Estimated by a model fitted to DFT

{"formula": "3C-carborundum", "case": "migration of the Bi(Si)–Va(Si) pair, q = +2", "xc": "ML-estimated r²SCAN", "migration barrier [eV]": 6.98}